Machine-learning estimates, not calculations

formula  space group  system  theory  remark  result
β-Si3N4  P63/m  In on Si's site next to Ta on Si's site  ML-HSE06  -  binding energy of the complex for neutral pair from neutral constituents (> 0 is attractive) 4.03 eV
GaInO₄Zn  P2/m, #10  complex formed by a tin dopant on a gallium site and interstitial vanadium, ordered alloy  estimated HSE06  -  binding energy of the complex for Sn_Ga• + vanadiumᵢ× -> (Sn_Ga–vanadiumᵢ)• (> 0 is attractive) 0.14 eV
h-BN  P63/mmc  Cu on B's site next to Mn on B's site  estimated HSE06  -  binding energy of the complex for Cu_B× + Mn_B•• -> (Cu_B–Mn_B)•• (> 0 is attractive) 1.41 eV
2H-Se₂W  -  complex formed by a hafnium dopant on a tungsten site and a zirconium dopant on a tungsten site (Hf_W–Zr_W)  ML-predicted HSE06  -  binding energy of the complex for p-type limit, E_F = E_v (> 0 is attractive) 0.26 eV
4H-CSi  -  complex formed by a fluorine dopant on a silicon site and a sulfur dopant on a carbon site (F_Si–S_C)  ML-predicted HSE06  shallow levels aren't counted  (−/+) CTL below the CBM 1.15 eV
wurtzite BeO  P63mc  C on O's site next to Li on Be's site  estimated HSE06  -  binding energy of the complex for C_O••• + Li_Be′ -> (C_O–Li_Be)•• (> 0 is attractive) 3.18 eV
wurtzite GaN  P63mc  Zr on Ga's site next to interstitial Cu  ML-HSE06  shallow levels aren't counted  (2+/3+) CTL above the VBM 0.03 eV
monoclinic HfO2  P21/c  Be on Hf's site next to interstitial Na  ML-estimated HSE06  -  binding energy of the complex for Be_Hf′′ + Naᵢ• -> (Be_Hf–Naᵢ)′ (> 0 is attractive) 1.74 eV